Machine-learning estimates, not calculations

BiAlO3(11-20)/GdScO3(100) junction; ML-r2SCAN+rVV10; work of separation W_sep: 2.96 J/m^2
InSb(100)/ZnF2(100) junction; ML-r2SCAN+rVV10; work of separation W_sep: 0.52 J/m^2
YbHg(110)/Y2O3(110) junction; ML-r2SCAN+rVV10 (remark: this method failed a lab check: work of separation); work of separation W_sep: 1.83 J/m^2
Pm-3m Ba3SnO(100) on I4/mmm HfH2(101); ML-r2SCAN+rVV10; work of separation W_sep: 1.2 J/m^2